Estimates, from a fitted model

Table. ML-estimated Poisson's ratio.
Sm2SrAl2Se7 = 0.26
rhombohedral O₄Al (R3̄m, #166) = 0.20
Na₂.₂₅K₀.₇₅Cu₂SbO₆ = 0.28
Sr₃Rh(OI)₃ = 0.28
Gd₄Zn₃Ni₉Bi₆Sb₃ = 0.31
AsF12Tl2V = 0.31